Machine-learning estimates (not calculations).

[ML-r2SCAN+rVV10] Bi(0001) in contact with B-terminated TiB2(0001) (remark: this method failed a lab check): work of separation = 1.5 J/m²
[ML-r2SCAN+U] Cu5Rb5S12(110) (C2/m, no. 12): ionization potential = 3.9 eV
[ML-r2SCAN] Sc4Gd12Al16O47 (Pm): bulk modulus = 206 GPa
[ML-r2SCAN+rVV10] Ba2In2Sb3 (C2/m, no. 12): energy of formation = -0.8 eV per atom
[ML-r2SCAN+U] AsF6Na (Fm-3m, no. 225): mean electron mass = 0.9 electron masses
[ML-r2SCAN+rVV10] Ag(100)/1L h-BN junction: unrelaxed work of separation = 0.4 J/m²
[an ML model of the study of adsorption in HSE06+D4 (starting from r2SCAN's structures)] Nb2Pd8Ge (P-6m2), (11-21) surface: adsorption energy of H by HSE06+D4 = -0.8 eV
[ML-r2SCAN] AgIn3Sn2 (Cmmm, no. 65): plasma frequency = 7.8 eV
[ML-r2SCAN] crystalline VTiN2 in contact with a-ZrO2 (remark: a learned potential made the glass; this method failed a lab check): effective work function = 3.8 eV
[ML-r2SCAN with HSE06 band edges] La3Sn7 on Ga2AsP(110) (remark: this method failed a lab check): electron barrier = 1.2 eV
[ML-DD-RSH-CAM] Cr2O11Pb6 (P-3c1, no. 165), native oxygen interstitial (remark: further charges may be stable): transition level above valence band (+1/0) = 1.0 eV
[ML-r2SCAN+rVV10] Cl6InIr (C2, no. 5): predicted band gap = 2.4 eV
[ML-r2SCAN+rVV10 with HSE06 band edges] Fm-3m CsH(111) on C2/c BiO2(111): valence offset (film less substrate) = 1.6 eV
[ML-r2SCAN] Al3C3U (P63/mmc, no. 194): plasma frequency = 2.2 eV
[ML-HSE06] AlBaO6TiY(010) (Pc, no. 7), from the bulk band edges: ionization potential = 6.9 eV
[ML-HSE06] K3RuH7 (Fmm2): predicted band gap = 4.1 eV
[ML-r2SCAN+rVV10] 61.4HfO2–21.2TiO2–11.6WO3–5.8Ta2O5 glass (mol%) (remark: a learned potential made the glass): density = 7.8 g/cm³
[ML-r2SCAN] 77SiO2–23SrO glass (mol%) (remark: a learned potential made the glass): formation energy = -3.0 eV/atom
[ML-r2SCAN] Ba2CaH6O6 (P21/c, no. 14): predicted band gap = 5.1 eV
[ML-r2SCAN+rVV10 with HSE06 band edges] monolayer SnSe2 on Sb(01-12) (remark: this method failed a lab check): electron barrier = 0.1 eV
[ML-r2SCAN] Rb2CTe3O12 (C2/c): hole mass = 6 m_e
[ML-HSE06] N4Si3 (P31c, no. 159), carbon at the nitrogen position (remark: further charges may be stable): transition level above valence band (+1/0) = 1.2 eV
[ML-r2SCAN+U] Ge3MoO6 (R-3, no. 148): bulk modulus = 90 GPa
[ML-r2SCAN] interface between HfGe and H-terminated diamond(100): interface energy = 1.7 J/m²